amorphous silicon-antimony-sulfur (7 at.% Si, 19 at.% Sb and 74 at.% S); ML-r2SCAN+D3 (remark: a learned potential made the glass); formation energy: -0.17 eV/atom
amorphous Ge19Si12As8Se37S24; ML-r2SCAN+D3 (remark: a learned potential made the glass); formation energy: -0.28 eV/atom
amorphous Sb94La6 oxynitride with 6% N; ML-DFT-r2SCAN (remark: a learned potential made the glass); formation energy: -1.66 eV/atom
amorphous germanium-arsenic-antimony-selenium-sulfur (15 at.% Ge, 31 at.% As, 17 at.% Sb, 10 at.% Se and 27 at.% S); ML-r2SCAN+D3 (remark: a learned potential made the glass); formation energy: -0.05 eV/atom
amorphous Si55Y45 oxide; ML-DFT-r2SCAN (remark: a learned potential made the glass); formation energy: -3.33 eV/atom
amorphous silicon-arsenic-antimony-selenium (7 at.% Si, 44 at.% As, 32 at.% Sb and 17 at.% Se); ML-r2SCAN+D3 (remark: a learned potential made the glass); formation energy: -0.01 eV/atom
amorphous Si0.86Y0.09Ta0.05O1.98; ML-DFT-r2SCAN (remark: a learned potential made the glass); formation energy: -2.99 eV/atom
amorphous Ba19Te81; ML-r2SCAN+D3 (remark: a learned potential made the glass); formation energy: -0.46 eV/atom